Machine-learning estimates, not calculations

baddeleyite (ZrO$_2$), W-Mo pair (W$_\text{Zr}$–Mo$_\text{Zr}$) / ML-estimated hybrid DFT (HSE06) (remark: shallow levels aren't counted) / (2+/+) charge transition level below the CBM: 2.08 eV